Rough figures, taken from calculations and perturbed at random.

With approximate r²SCAN with HSE06 band edges, the n-SBH for GaN(000-1) covered by HfGa2 (remark: this method failed its lab check) is 0.96 eV.
The approximate r²SCAN with hybrid band edges result for the conduction band discontinuity ΔEc (positive if higher in La0.6Al0.4O1.5) of InGaSb2 covered by amorphous La0.6Al0.4O1.5 (remark: a learned potential made the glass; this method failed its lab check) is about 3.52 eV.
In the approximate r²SCAN with HSE06 band edges description of diamond(001) covered by VPt3 (remark: this method failed its lab check), the n-SBH is 4.24 eV.
Q: What is the approximate r²SCAN+rVV10 with HSE06 band edges n-SBH for single-layer WSSe (S side down) supported on Ta(110) (remark: this method failed a lab check: a barrier's change between two contacts, against spectra)? A: about 0.68 eV.
The approximate r²SCAN+rVV10 with HSE06 band edges n-SBH for Fm-3m VN(100) on Pnma SrHfO3(010) (remark: this method failed a lab check: a barrier's change between two metals on one substrate) is 1.89 eV.
If approximate r²SCAN with HSE06 band edges is used for NbPt2 on Ge(111) (remark: this method failed its lab check), the resulting n-SBH is about 0.88 eV.
The entry for AlGaAs2(001) covered by HfOs (remark: this method failed its lab check) records the approximate r²SCAN with HSE06 band edges n-SBH as about 0.62 eV.
Here the n-SBH for 4H-SiC(000-1) covered by TaRh3 (remark: this method failed its lab check) is given by approximate r²SCAN with HSE06 band edges as about 0.7 eV.
Approximate r²SCAN with hybrid band edges | GaN covered by amorphous Sn0.7La0.3O1.85 (remark: a learned potential made the glass; this method failed a lab check: barrier for electrons) | conduction band discontinuity ΔEc (positive if higher in Sn0.7La0.3O1.85) | -0.33 eV
For I4/mmm ZrH2(101) on Fm-3m CsF(100) (remark: this method failed a lab check: a barrier's change between two metals on one substrate), the approximate r²SCAN+rVV10 with HSE06 band edges n-SBH is 0.83 eV.
At the approximate r²SCAN+rVV10 with HSE06 band edges level, the n-SBH for the hexagonal Co(10-10)/BaSe(100) interface (remark: this method failed a lab check: a barrier's change between two metals on one substrate) is 0.73 eV.
